A machine-learned model estimated all of the following values to approximate the stated functional; they are not calculations or measurements. Some random noise has been added.

For the Te-on-Se substitution immediately neighbouring Cr occupying one W site in bulk 2H-WSe2, the ML-predicted HSE06 binding energy (neutral pair relative to its separate neutral parts, positive if bound) is 0.2 eV.
Density functional theory with ML-predicted HSE06 puts the pair binding energy (energy of the isolated neutral defects minus that of the neutral pair) for the 1NN complex of an interstitial O atom with one Ni atom in an interstitial position in Si2N2O (Cmc21) at about 4.0 eV.
Checked the ML-predicted HSE06 defect binding energy (pair and separate parts all uncharged, positive means bound) for Ge at a site normally held by Al with Si occupying one As site as its nearest neighbour in zinc-blende AlAs and got 2.26 eV.
Q: What is the ML-predicted HSE06 binding energy (cost of moving the two defects far apart, all species neutral) for a complex of the H_i defect and one Sc atom in place of a host Y atom at nearest-neighbour separation in bixbyite Y2O3? A: about 1.4 eV.
For the defect-pair binding energy for the nearest-neighbour pair of one Zr atom in an interstitial position and the H_O substitutional defect in Cu2O (remark: all defects neutral), the ML-predicted HSE06 value is 0.4 eV.
Estimated pairwise binding energy for the nearest-neighbour pair of the Fe interstitial and S substituting for O in SnO2 (remark: all defects neutral) (ML-predicted HSE06): 0.59 eV.
Applied to the Mo-on-Ga substitution with interstitial C as its nearest neighbour in zinc-blende GaP, ML-predicted HSE06 gives the complex binding energy (sum of the two neutral formation energies minus that of the neutral pair) as 2.80 eV.
We consider the C_i defect directly beside one Ni atom in an interstitial position in ZnS, for which the ML-predicted HSE06 neutral-pair binding energy (positive when the pair is more stable than its separate neutral parts) is 3.4 eV.
ML-predicted HSE06 | the nearest-neighbour configuration of a vacancy left by a missing Sr atom and a single Pd interstitial in SrTiO3 (I4/mcm) | pair stabilization energy (energy saved by combining two neutral defects into a neutral complex) | 4.8 eV
With ML-predicted HSE06, the complex binding energy (sum of the two neutral formation energies minus that of the neutral pair) for a single Br atom replacing O paired with one S atom in place of a host O atom at nearest-neighbour distance in HfZrO4 (Pc) is -0.51 eV.
Going by ML-predicted HSE06, the complex binding energy (sum of the two neutral formation energies minus that of the neutral pair) for an interstitial Ni atom captured by the O vacancy in polar orthorhombic HfO2 should be about 2.5 eV.
The ML-predicted HSE06 result for the binding energy of S occupying one O site adjacent to an interstitial S atom in In2O3 (Ia-3) (remark: all defects neutral) is 0.0 eV.
As for substitutional Cd on the Sr site paired with the Fe-on-Sr substitution at nearest-neighbour distance in SrTiO3, the binding energy (separated minus paired, all defects neutral) with ML-predicted HSE06 comes out at 0.75 eV.
The ML-predicted HSE06 data give the defect-defect binding energy for an extra B atom between lattice sites paired with N at an interstitial site at nearest-neighbour distance in rutile GeO2 (remark: all defects neutral) as about 3.8 eV.
This section concerns the 1NN complex of a single Ti atom replacing Cd with Cl at an interstitial site in zinc-blende CdTe, whose neutral-state binding energy in ML-predicted HSE06 is 2.3 eV.
Turning to Ti on the B sublattice next to the Ru_i defect in BAs, the ML-predicted HSE06 binding energy (neutral pair relative to its separate neutral parts, positive if bound) amounts to 2.51 eV.
